Surrogate-model predictions

4H-silicon carbide, interstitial Li atom neighboring P incorporated on the C sublattice by estimated HSE06 → E_bind (positive = bound) for neutral pair from neutral constituents 0.97 eV
wurtzite zinc(II) oxide (space group No. 186), Zn self-interstitial neighboring In incorporated on the Zn sublattice by ML-HSE06 → E_bind (positive = bound) for (In(Zn)–Zn(i))^{+1} from In(Zn)^{+1} + Zn(i)^{+2} + 2 e⁻ -0.5 eV
monoclinic zirconium dioxide (space group No. 14), interstitial Be atom neighboring Si incorporated on the Zr sublattice by ML-HSE06 → E_bind (positive = bound) for (Si(Zr)–Be(i))^{-2} from Si(Zr)^{-2} + Be(i)^{0} 1.32 eV
β-gallium(III) oxide, Se incorporated on the O sublattice neighboring Fe incorporated on the Ga sublattice by ML-estimated HSE06 → E_bind (positive = bound) for (Fe(Ga)–Se(O))^{+6} from Fe(Ga)^{+1} + Se(O)^{+4} + h⁺ 0.31 eV
ceria (cerium dioxide), interstitial N atom neighboring C incorporated on the O sublattice by surrogate HSE06 → E_bind (positive = bound) for (C(O)–N(i))^{-3} from C(O)^{-2} + N(i)^{-1} 0.26 eV
diamond-cubic Ge (space group Fd-3m), interstitial Na next to interstitial O by ML-estimated HSE06 → E_bind (positive = bound) for EF = Ev + Eg/2 0.37 eV
w-aluminum nitride, interstitial Mn atom neighboring Te incorporated on the N sublattice by ML-estimated HSE06 → E_bind (positive = bound) for (Te(N)–Mn(i))^{-1} from Te(N)^{0} + Mn(i)^{-1} 0.97 eV
quartz (silicon dioxide) (space group No. 154), O self-interstitial neighboring Al incorporated on the Si sublattice by surrogate HSE06 → E_bind (positive = bound) for (Al(Si)–O(i))^{-1} from Al(Si)^{-1} + O(i)^{0} 0.21 eV
zinc-blende AlAs (space group F-43m), Fe on Al's site next to interstitial Cu by estimated HSE06 → E_bind (positive = bound) for neutral pair from neutral constituents 1.83 eV
monoclinic IGZO (space group No. 10), Si incorporated on the In sublattice neighboring Cd incorporated on the Zn sublattice, ordered alloy phase by ML-estimated HSE06 → E_bind (positive = bound) for n-type limit, EF = Ec 0.19 eV
quartz-type germania, interstitial F atom neighboring Ga incorporated on the O sublattice by ML-estimated HSE06 → E_bind (positive = bound) for Fermi level at the host's own trapped hole's level 2.19 eV
diamond (carbon), Pd at a substitutional site neighboring O at a substitutional site by ML-HSE06 → E_bind (positive = bound) for EF = Ev + Eg/2 4.65 eV